Estimated by a model fitted to DFT

Task: estimate the surrogate r²SCAN+rVV10 result for cubic yttrium dihydride (111)/hexagonal thulium (0001).
Answer: work of separation 2.12 J/m²

Q: What does surrogate r²SCAN+rVV10 give for Na(110) on MoO3(100) (molybdite structure) (remark: this method failed a lab check: a work of adhesion's change between two substrates)?
A: The work of separation is 2.26 J/m².

Q: What does surrogate r²SCAN+rVV10 give for defect chalcopyrite zinc indium selenide (100)/cubic carbon (100)?
A: The work of separation is 1.55 J/m².

Q: What does surrogate r²SCAN+rVV10 give for fcc nickel (100)/orthorhombic Ba₂ZnBi₂ (110) (remark: this method failed a lab check: work of separation)?
A: The work of separation is 1.47 J/m².

Q: What does surrogate r²SCAN+rVV10 give for Na(110) on MgWO4(−111) (wolframite structure) (remark: this method failed a lab check: a work of adhesion's change between two substrates)?
A: The work of separation is 0.8 J/m².

Task: estimate the surrogate r²SCAN+rVV10 result for Fm-3m Cu(111) on Pbcn W2C(101).
Answer: work of separation 3.59 J/m²

Q: What does surrogate r²SCAN+rVV10 give for R-3m PtCoO2(11-20) on P63/mmc Re(10-10)?
A: The work of separation is 3.45 J/m².

Q: What does surrogate r²SCAN+rVV10 give for cubic gallium nitride (100)/orthorhombic magnesium tetraboride (100)?
A: The work of separation is 2.69 J/m².